These calculated values have been blurred a little, so none is exact

crystal, space group, system, functional, remark, result
o-HfO2, Pca21, Y in place of one Hf atom beside substitutional Al on the Hf sublattice, approximate HSE06, the host may rearrange around Al_Hf–Y_Hf(+2); the host may rearrange around Al_Hf(+1); the host may rearrange around Y_Hf(+1), binding energy of the pair in charge state +2 1.44 eV
diamond cubic Si, -, Sn_Si-Te_Si complex, approximate HSE06, -, binding energy for all-neutral constituents 0.09 eV
alpha-Al2O3, R-3c, O interstitial immediately neighbouring the Ge-on-Al substitution, approximate HSE06, -, transition level for +1/-1 relative to the VBM 3.66 eV
3C-SiC, -, silicon vacancy next to a silicon vacancy, approximate HSE06, v_Si–v_Si(-2) can rearrange into a lower defect; v_Si can rearrange into a lower defect, complex binding energy for total charge -2 -0.62 eV